Estimates, from a fitted model

# ML-estimated band gap [eV]; ML-estimated static dielectric constant; ML-estimated shear modulus [GPa]
Ni₂MoSeO₇ is 2.7 8.8 38.9
C₆Br₆ is 3.6 4.06 6.4
BaMg1.57Zn0.43N2 is 2.2 19.9 50
GaSb₀.₉₉Bi₀.₀₁ (F-43m) is 0.63 16.0 33.2
SrNd2ZnS5 is 2.5 19.4 34.9
In1.96Zn0.04O3 is 3.5 11.4 63
CsLiMoSe4 is 1.6 8.8 6.7
Gd₂FeMnO₆ is 1.2 21.5 70
Cs2CuCl2Br2 is 1.9 5.9 5.7
Cd₂.₇Be₀.₃As₂ is 0.38 22.7 21.6
Kr₀.₉₇W₀.₀₃ is 10.0 2.15 1.84
RbHg₄Ga₅S₁₂ is 2.6 12.6 18.3
HoSi₂H₃O₇ is 7.0 6.9 40.0
PtSO4 (P21/c) is 2.8 5.1 16.1
InAs₀.₈₈P₀.₁₂ is 0.46 15.1 29.2
Ca₃.₁Dy₀.₉Bi₃ is 0.30 21.6 25.1
Eu₂AlSbSe₅ (Cmc2₁) is 1.5 19.0 20.4
Mg2Ge0.9Si0.1 is 0.70 21.7 46.4
Sr₅Cd₃Sn₂Ge₃O₁₈ is 3.7 11.6 44.1
Cu3NaS6Sn2 is 1.4 11.4 21.8
Cs₂ZnGe₂.₇P₀.₃Se₈ is 2.2 8.6 10.5
CsBi3Te5 is 0.16 80 14.7
LiMgVTe₄ is 0.64 11.2 8.1
KSbAs₂S₆ is 2.1 19.3 10.3